Predictions of a model fitted to DFT:

ML-r²SCAN predicts that a TiPdGe contact on c-BN(110) has an interfacial energy γ of 3.22 J m⁻².

ML-r²SCAN predicts that a Tb contact on ZnO(000-1) has an interfacial energy γ of -7.10 J m⁻².

ML-r²SCAN gives Ti3Pt on InGaAs2(001) an interfacial energy γ of -0.01 J m⁻².

ML-r²SCAN predicts that TiN on CdSe(000-1) has an interfacial energy γ of 1.13 J m⁻².

ML-r²SCAN gives a PtGe2 contact on Ga2AsSb(110) an interfacial energy γ of 0.50 J m⁻².

ML-r²SCAN gives a Li contact on ZnO(0001) an interfacial energy γ of -6.66 J m⁻².

ML-r²SCAN predicts that a TaCr2 contact on InAlP2(110) has an interfacial energy γ of 0.86 J m⁻².

ML-r²SCAN predicts that a Cr3Si contact on diamond(001) has an interfacial energy γ of 4.60 J m⁻².

ML-r²SCAN predicts that a ScSi contact on AlN(10-10) has an interfacial energy γ of 1.79 J m⁻².

ML-r²SCAN gives a CaAu5 contact on GaN(0001) an interfacial energy γ of 0.81 J m⁻².

ML-r²SCAN predicts that a Co contact on CdS(0001) has an interfacial energy γ of 1.61 J m⁻².

ML-r²SCAN predicts that a Pd2Ge contact on 4H-SiC(0001) has an interfacial energy γ of 1.59 J m⁻².

ML-r²SCAN gives a ZrGe contact on InGaAs2(001) an interfacial energy γ of 0.34 J m⁻².

ML-r²SCAN predicts that a HfGa3 contact on Cd2SeTe(001) has an interfacial energy γ of 0.64 J m⁻².

ML-r²SCAN predicts that a Nb3Ga contact on GaP(001) has an interfacial energy γ of 0.28 J m⁻².

ML-r²SCAN gives a Zr3Ir contact on Ga2AsSb(001) an interfacial energy γ of -0.41 J m⁻².

ML-r²SCAN gives a VPt3 contact on SiGe(001) an interfacial energy γ of -0.59 J m⁻².

ML-r²SCAN predicts that a ScB2 contact on GaSb(110) has an interfacial energy γ of 1.16 J m⁻².

ML-r²SCAN gives ScZn on CdSe(10-10) an interfacial energy γ of -1.04 J m⁻².

ML-r²SCAN gives HfB2 on Cd2SeTe(110) an interfacial energy γ of 1.66 J m⁻².

ML-r²SCAN gives a CoSi2 contact on 6H-SiC(000-1) an interfacial energy γ of 1.74 J m⁻².

ML-r²SCAN gives a Zr5Si3 contact on SiGe(001) an interfacial energy γ of 0.78 J m⁻².

ML-r²SCAN predicts that HfC on Ga2AsSb(001) has an interfacial energy γ of 0.95 J m⁻².

ML-r²SCAN gives a Ti2Pd3 contact on In2AsP(001) an interfacial energy γ of 0.15 J m⁻².